Approximate values from a learned model for real and hypothetical materials (not simulated directly)

Compound	Theory	Remark	Result
I-42m Zr3SiO8(001) on Pnma GdGaO3(100)	ML-r2SCAN+rVV10 with HSE06 band edges	4f levels left out	valence band discontinuity ΔEv (positive if higher in Zr₃SiO₈) 0.06 eV
Y₂O₃(110) (Ia3̄)/PdSe₂(001) (Pbca) heterojunction	ML-r2SCAN+rVV10 with HSE06 band edges	-	valence band discontinuity ΔEv (positive if higher in Y₂O₃) -1.56 eV
F-43m ZnTe(111)B on P-3m1 PtS2(0001)	ML-r2SCAN+rVV10 with HSE06 band edges	-	valence band discontinuity ΔEv (positive if higher in ZnTe) 0.86 eV
KLaS₂(101̄4) (R3̄m)/HfS₂(0001) (P3̄m1) heterojunction	ML-r2SCAN+rVV10 with HSE06 band edges	-	valence band discontinuity ΔEv (positive if higher in KLaS₂) 1.03 eV
ZrO₂(111̄) (P2₁/c)/BaTiO₃(100) (P4mm) heterojunction	ML-r2SCAN+rVV10 with HSE06 band edges	-	valence band discontinuity ΔEv (positive if higher in ZrO₂) -0.24 eV
Rb₃AuO(110) (Pm3̄m)/BAs(110) (F4̄3m) heterojunction	ML-r2SCAN+rVV10 with HSE06 band edges	-	valence band discontinuity ΔEv (positive if higher in Rb₃AuO) 0.38 eV
WSe₂(0001) (P6₃/mmc)/Ag₃PS₄(100) (Pmn2₁) heterojunction	ML-r2SCAN+rVV10 with HSE06 band edges	-	valence band discontinuity ΔEv (positive if higher in WSe₂) 0.66 eV
Bi₄Ge₃O₁₂(100) (I4̄3d)/PtP₂(100) (Pa3̄) heterojunction, lattice match 2	ML-r2SCAN+rVV10 with HSE06 band edges	-	valence band discontinuity ΔEv (positive if higher in Bi₄Ge₃O₁₂) -1.92 eV
GaSb(110) (F4̄3m)/BaAgP(0001) (P6₃/mmc) heterojunction	ML-r2SCAN+rVV10 with HSE06 band edges	-	valence band discontinuity ΔEv (positive if higher in GaSb) -0.55 eV
Ca₂Sn(100) (Pnma)/BiGaO₃(100) (Pcca) heterojunction, lattice match 3	ML-r2SCAN+rVV10 with HSE06 band edges	-	valence band discontinuity ΔEv (positive if higher in Ca₂Sn) 2.81 eV
Fm-3m SrF2(110) on Fd-3m C(110)	ML-r2SCAN+rVV10 with HSE06 band edges	-	valence band discontinuity ΔEv (positive if higher in SrF₂) -1.97 eV
Ba₃Nb₂O₈(0001) (R3̄m)/Sr₂ZnN₂(110) (I4/mmm) heterojunction	ML-r2SCAN+rVV10 with HSE06 band edges	-	valence band discontinuity ΔEv (positive if higher in Ba₃Nb₂O₈) -3.51 eV
BaTiO₃(100) (Amm2)/AgGaTe₂(101) (I4̄2d) heterojunction	ML-r2SCAN+rVV10 with HSE06 band edges	-	valence band discontinuity ΔEv (positive if higher in BaTiO₃) -2.72 eV
KCl(100) (Fm3̄m)/Ba₂BiSbO₆(101̄4) (R3̄) heterojunction	ML-r2SCAN+rVV10 with HSE06 band edges	-	valence band discontinuity ΔEv (positive if higher in KCl) -2.19 eV
Fm-3m Mg2Ge(110) on Fd-3m Si(100)	ML-r2SCAN+rVV10 with HSE06 band edges	-	valence band discontinuity ΔEv (positive if higher in Mg₂Ge) 0.36 eV
Na₃AgO₂(110) (Ibam)/NaF(100) (Fm3̄m) heterojunction	ML-r2SCAN+rVV10 with HSE06 band edges	-	valence band discontinuity ΔEv (positive if higher in Na₃AgO₂) 5.06 eV
Cs₂TeCl₆(111) (Fm3̄m)/GeTe(100) (Fm3̄m) heterojunction	ML-r2SCAN+rVV10 with HSE06 band edges	-	valence band discontinuity ΔEv (positive if higher in Cs₂TeCl₆) -2.58 eV
AgYTe₂(100) (P4̄2₁m)/FeSi(100) (P2₁3) heterojunction	ML-r2SCAN+rVV10 with HSE06 band edges	-	valence band discontinuity ΔEv (positive if higher in AgYTe₂) 0.32 eV
NaInSe₂(101̄4) (R3̄m)/PtO₂(010) (Pnnm) heterojunction	ML-r2SCAN+rVV10 with HSE06 band edges	-	valence band discontinuity ΔEv (positive if higher in NaInSe₂) 0.24 eV
Sr₃As₄(010) (Fdd2)/BiOCl(001) (P4/nmm) heterojunction, lattice match 2	ML-r2SCAN+rVV10 with HSE06 band edges	-	valence band discontinuity ΔEv (positive if higher in Sr₃As₄) 3.40 eV
RbLaS₂(101̄4) (R3̄m)/InSe(0001) (R3m) heterojunction, lattice match 2	ML-r2SCAN+rVV10 with HSE06 band edges	-	valence band discontinuity ΔEv (positive if higher in RbLaS₂) 0.30 eV
P4/nmm BiOF(001) on Ibam SiS2(010)	ML-r2SCAN+rVV10 with HSE06 band edges	-	valence band discontinuity ΔEv (positive if higher in BiOF) -0.61 eV
Pnna GeAsSe(001) on Cmce Ba2PdF6(100)	ML-r2SCAN+rVV10 with HSE06 band edges	-	valence band discontinuity ΔEv (positive if higher in GeAsSe) 1.41 eV
AgCd₂GaS₄(100) (Pmn2₁)/PbSe(100) (Fm3̄m) heterojunction	ML-r2SCAN+rVV10 with HSE06 band edges	-	valence band discontinuity ΔEv (positive if higher in AgCd₂GaS₄) -1.28 eV